formula  symmetry  functional  Poisson ratio
PbRuS  P2_1/c, No. 14  ML-DFT (r2SCAN)  0.328
KBa3US6  R-3c  ML-r²SCAN+rVV10  0.267
Hf6Ge2N3  I4/m  ML-DFT (r2SCAN)  0.297
Lu2NiO5  Cm, No. 8  ML-DFT (r2SCAN)  0.314
TbScO3  Pnma, No. 62  ML-DFT (r2SCAN)  0.287
Zr3HgGe8Te4  Cmcm, No. 63  ML-DFT (r2SCAN)  0.224
C6Au4BaV2S5  P-1, No. 2  ML-r²SCAN+rVV10  0.323
Ti6TaBi  Amm2  ML-DFT (r2SCAN)  0.338
CaPdAlGe2  I4mm, No. 107  ML-DFT (r2SCAN)  0.351
ZrTi2Te  Cmcm, No. 63  ML-DFT (r2SCAN)  0.337
La4NiAu5  P4/mmm, No. 123  ML-DFT (r2SCAN)  0.392
Ti11Sn10  I4/mmm, No. 139  ML-DFT (r2SCAN)  0.251
ZrSc6Cu5P2Ru3  Amm2, No. 38  ML-DFT (r2SCAN)  0.302
MgAlCrSe2S2  P-31c  ML-DFT (r2SCAN)  0.263
InBF4  Pnma, No. 62  ML-DFT (r2SCAN)  0.370
LaMnSn2Si2  P6_3/mmc, No. 194  ML-DFT (r2SCAN)  0.273